rhombohedral WY6O12 (R-3), Cu(i) by ML-hybrid DFT (HSE06) (remark: further charges may be stable) -> transition level above valence band (0/-1) 4.02 eV
glassy Al0.61Na0.22P0.09Si0.08O1.41 by ML-DFT (r2SCAN) (remark: a learned potential made the glass) -> static dielectric constant 6.85
melt-quenched amorphous Zr0.57Y0.22Ta0.21 by ML-DFT (r2SCAN) (remark: a learned potential made the glass) -> formation energy 0.21 eV/atom
glassy Nb0.6Hf0.27Zr0.13O2.3 by ML-r2SCAN with HSE06's shift (remark: a learned potential made the glass; this method failed a lab check) -> estimated Tauc gap 4.27 eV
solid solution of thallium in titanium at a temperature of 850 K by ML-DFT (r2SCAN) -> free energy of segregation to grain boundaries -0.33 eV
BaWO4(101) covered by TiN(001) by ML-r2SCAN+rVV10 (remark: this method failed a lab check) -> work of separation 0.60 J/m²
rhombohedral Ag4Mg2ZrLa (R-3m) by ML-DFT (r2SCAN) -> energy of formation -0.17 eV/atom
monoclinic Sn4InSr2 (P21/m) by ML-hybrid DFT (HSE06) -> estimated band gap 0.00 eV
glassy Se0.43S0.26As0.2Ga0.11 by ML-r2SCAN with HSE06's shift (remark: a learned potential made the glass; this method failed a lab check) -> estimated Tauc gap 1.58 eV
bilayer ZrRuHf4 by ML-r2SCAN+rVV10 (remark: this method failed a lab check) -> work of separation 0.394 J/m²
Pd2Si(0001) [P-62m]/CaF2(111) [Fm-3m] contact by ML-r2SCAN+rVV10 with HSE06 band edges (remark: this method failed a lab check) -> electron barrier 3.56 eV
MoIr3 on InAlAs2(001) by ML-r2SCAN with HSE06 band edges (remark: this method failed a lab check) -> electron barrier 0.62 eV
monoclinic CaMgNbO4F (C2/c), at 300 K by ML-DFT (r2SCAN) -> isotopically pure lattice thermal conductivity 2.23 W/(m K)
triclinic CsKAl3CdAs7Pb3 (P-1), (11-2) slab, from the bulk band edges by ML-hybrid DFT (HSE06) -> ionization energy 4.44 eV
monoclinic AlPt2Rh8 (C2/m), (Rh_Al + Al_Rh) defect complex, charge: 0 by ML-DFT (r2SCAN) -> energy to exchange two nearby atoms -0.01 eV
monoclinic CuBa5Sb3P (Pc) by ML-r2SCAN and r2SCAN+rVV10 -> static permittivity 18.3
glassy Te0.57As0.2Ge0.17Y0.06 by an ML model of a learned potential -> density 5.24 g/cm³
monoclinic ordered Nd2Te0.5S2.5 (P21/m) by ML-r2SCAN+rVV10 -> shear modulus 31.2 GPa
Pt2Si contact to CdSe(10-10) by ML-r2SCAN with HSE06 band edges (remark: this method failed a lab check) -> electron barrier 0.10 eV
MoSeO (P-3m1) by ML-r2SCAN+rVV10 -> mean linear thermal expansion at 300 K 7.3 ppm/K
Sm13Si6Cl3O30 (Pnma) by ML-DFT (r2SCAN) -> mean lattice thermal conductivity with one isotope of each element at 300 K by the Boltzmann equation in r2SCAN 1.44 W/(m K)
solid solution of tellurium in palladium at a temperature of 550 K by ML-DFT (r2SCAN) -> free energy of segregation to grain boundaries -0.54 eV
ErRu2P2 (I4/mmm), (103) surface by ML-DFT (r2SCAN) -> work function 4.19 eV
crystalline W3Al in contact with a-HfSiO4 by ML-DFT (r2SCAN) (remark: a learned potential made the glass) -> unrelaxed work of separation 1.84 J/m²
monoclinic Sc3NpB4O12 (C2), at 300 K by ML-DFT (r2SCAN) -> isotopically pure lattice thermal conductivity 5.0 W/(m K)
Sr on BeTe(110) by ML-DFT (r2SCAN) -> interface energy -2.89 J/m²
tetragonal V4Cs2O9 (I-42d), (110) slab by ML-r2SCAN+U -> surface energy 0.57 J/m2
tetragonal Hf2Cu2PtNiTi2 (P-4m2) by ML-DFT (r2SCAN) -> shear modulus 39.4 GPa
trigonal ordered Cs0.5Rb2Li0.5YbP2O8 (P-3m1) by ML-DFT (r2SCAN) -> shear modulus 32.5 GPa
monoclinic BiAg5Ba2S6 (C2/m) by ML-DFT (r2SCAN) -> bulk modulus 53 GPa
Zr4PbO2 (P63/mmc), (10-13) surface by ML-DFT (r2SCAN) -> work function 3.62 eV
CaF2(110) covered by Sn(100) by ML-r2SCAN+rVV10 (remark: this method failed a lab check) -> work of separation 0.33 J/m²